ML-DFT (r2SCAN) gives rhombohedral Ca₃Zn₇B₂ (#166) a S-wave velocity VS of 2.7 km s⁻¹.
ML-DFT (r2SCAN) predicts that tetragonal Ba₅Si₃F (#140) has a S-wave velocity VS of 2.0 km s⁻¹.
ML-DFT (r2SCAN) predicts that monoclinic Ca₂TmTaN₄ (#10) has a S-wave velocity VS of 4.2 km s⁻¹.
ML-DFT (r2SCAN) gives monoclinic In₄AsPS₂ (#10) a S-wave velocity VS of 2.6 km s⁻¹.
ML-DFT (r2SCAN) gives cubic Ca₂CeTiO₆ (#225) a S-wave velocity VS of 3.7 km s⁻¹.
ML-r2SCAN+U+rVV10 gives monoclinic Zr₂H₈N₂O₇V₂Mn₂ (#4) a S-wave velocity VS of 3.3 km s⁻¹.
ML-r2SCAN+rVV10 predicts that monoclinic C₆H₆CdCl₂N₄ (#14) has a S-wave velocity VS of 1.7 km s⁻¹.
ML-DFT (r2SCAN) gives tetragonal PdAg₂ (#139) a S-wave velocity VS of 1.9 km s⁻¹.